## Zn2In5Pd5Pt3 (space group C2/c)
ML-DFT (r2SCAN) results
reflectance at 650 nm: 64.9 %

## cubic CaF2(110)/monoclinic TiS3(10-1), fit 2
ML-r2SCAN+rVV10 with HSE06 band edges results
conduction band offset Ec(CaF2) − Ec(TiS3): 4.74 eV